# Output of a DFT surrogate (not simulated directly)

La3CuO5 (space group P21/m) was studied in ML-r2SCAN and r2SCAN+rVV10, where its ε_ionic equals 15.0. BaYSi4N7 (space group P63mc) was studied in ML-DFT (r2SCAN), where its ε_ionic equals 7.9. Within ML-DFT (r2SCAN), TiMgN2 (space group I-42d) is found to have an ε_ionic of 6.6. TbAs2O4Br (space group P4/mmm) was studied in ML-DFT (r2SCAN), where its ε_ionic equals 20.1. Within ML-r2SCAN and r2SCAN+rVV10, KZn2Hg2P3 (space group Pnma) is found to have an ε_ionic of 11.4. Within ML-r2SCAN and r2SCAN+rVV10, NaAuCl4 (space group C2/c) is found to have an ε_ionic of 1.86. Within ML-DFT (r2SCAN), BiAlMoO6 (space group P312) is found to have an ε_ionic of 61. SrAgAuGeSe4 (space group C2) was studied in ML-r2SCAN and r2SCAN+rVV10, where its ε_ionic equals 6.7.